Calculated results with some random noise added

| crystal | space group | case | functional | remark | result |
|---|---|---|---|---|---|
| monoclinic HfO$_2$ | - | Si–Y complex (Si$_{Hf}$–Y$_{Hf}$) | approximate HSE06 | the host may rearrange around Si_Hf–Y_Hf(+1) | binding energy (positive if they attract) (Si_Hf(+1) + Y_Hf(0) → Si_Hf–Y_Hf(+1)) 0.56 eV |
| alpha-Al$_2$O$_3$ | - | C–C complex (C$_{Al}$–C$_{Al}$) | approximate HSE06 | - | binding energy (positive if they attract) (C_Al(-1) + C_Al(-1) → C_Al–C_Al(-2)) 4.62 eV |
| beta-Ga$_2$O$_3$ | #12 | F–Ge complex (F$_{O}$–Ge$_{Ga}$) | approximate HSE06 | - | binding energy (positive if they attract) (F_O(+1) + Ge_Ga(+1) + 2 e⁻ → F_O–Ge_Ga(0)) -0.06 eV |
| baddeleyite (ZrO$_2$) | - | C–Y complex (C$_{O}$–Y$_{Zr}$) | approximate HSE06 | - | binding energy (positive if they attract) (C_O(0) + Y_Zr(-1) → C_O–Y_Zr(-1)) 0.28 eV |
| 2H-WSe$_2$ | - | Cl–vacancy complex (Cl$_{Se}$–V$_{W}$) | approximate HSE06 | - | binding energy (positive if they attract) (Cl_Se(+1) + v_W(-2) → Cl_Se–v_W(-1)) 1.55 eV |
| AlN | - | O–S complex (O$_{N}$–S$_{N}$) | approximate HSE06 | - | binding energy (positive if they attract) (O_N(+1) + S_N(+1) → O_N–S_N(+2)) -0.41 eV |
| ZrHfO$_4$ | #7 | F–F complex (F$_{O}$–F$_{O}$), an ordered alloy | approximate HSE06 | - | binding energy (positive if they attract) (Fermi level at mid-gap) -0.1 eV |
| α-quartz SiO$_2$ | #154 | Sn–vacancy complex (Sn$_{Si}$–V$_{Si}$) | approximate HSE06 | Sn_Si–v_Si(0) may not be converged; Sn_Si–v_Si can rearrange into a lower defect | binding energy (positive if they attract) (between neutral defects) 1.45 eV |
| GaSb | - | Be–H complex (Be$_{Ga}$–H$_{i}$) | approximate HSE06 | - | binding energy (positive if they attract) (Be_Ga(-1) + H_i(+1) → Be_Ga–H_i(0)) 0.72 eV |
| Si | - | Ga–Fe complex (Ga$_{Si}$–Fe$_{i}$) | approximate HSE06 | - | binding energy (positive if they attract) (between neutral defects) 1.68 eV |
| zinc-blende GaAs | F-43m | N on As's site next to interstitial H | approximate HSE06 | - | binding energy (positive if they attract) (N_As(0) + H_i(+1) → N_As–H_i(+1)) 1.21 eV |
| alpha-quartz GeO$_2$ | - | Al–Al complex (Al$_{Ge}$–Al$_{Ge}$) | approximate HSE06 | the host may rearrange around Al_Ge–Al_Ge(0) | binding energy (positive if they attract) (between neutral defects) -0.04 eV |